# Properties predicted by machine learning for real and hypothetical materials (not simulated directly)

formula  symmetry  system  theory  result
nickel molybdenum oxide NiMoO4  C2/m  neutral Ni vacancy defect, Ni-rich limit  ML-r2SCAN  defect formation enthalpy ΔH_f 5.07 eV
P63/mmc Li3P(10-10) on I4/mmm Ca4P2O(110)  -  -  ML-r2SCAN+rVV10 with HSE06 band edges  hole barrier from Li3P into Ca4P2O -0.25 eV